Sb31Se50Te15S4 glass | ML-r²SCAN+rVV10 (remark: a learned potential made the glass) | density: 5.23 g/cm³
amorphous Si44K37P11B8 oxide | ML-r²SCAN+rVV10 (remark: a learned potential made the glass) | density: 2.29 g/cm³